Estimates for ideal, clean interfaces

Compound; Functional; Remark; Result
Zn(0001) coating on anti-anatase-structured Mo2N(001); ML-r2SCAN+rVV10; this method has passed no lab check, and failed one on pairs that react; reversible work per unit area to separate the interface into two free surfaces 2.27 J/m^2
Fm-3m Pb(111) on Cccm SrGa2Te4(110); ML-r2SCAN+rVV10; this method failed a lab check: work of separation; work per unit area to separate the interface into two free surfaces 0.68 J/m^2
I41md NbP(001) on a Fm-3m KBr(100) substrate; ML-r2SCAN+rVV10; this method failed a lab check: work of separation; work per unit area to separate the interface into two free surfaces 0.62 J/m^2
Pm-3m ZrRh3(111) on P63/mmc Hf(0001); ML-r2SCAN+rVV10; -; work per unit area to separate the interface into two free surfaces 5.22 J/m^2
P4/mbm V3B2(100) on Fm-3m NaBr(110); ML-r2SCAN+rVV10; this method failed a lab check: work of separation; work per unit area to separate the interface into two free surfaces 1.2 J/m^2
P4/mmm FePt(101) on a P42/mnm RuO2(110) substrate; ML-r2SCAN+rVV10; -; work per unit area to separate the interface into two free surfaces 1.67 J/m^2
R3m NiS(11-20) on I4/mcm CuAl2(101); ML-r2SCAN+rVV10; -; work per unit area to separate the interface into two free surfaces 1.96 J/m^2
Cmcm Pd3Te2(021) on a Fm-3m Rh(111) substrate; ML-r2SCAN+rVV10; -; work per unit area to separate the interface into two free surfaces 2.81 J/m^2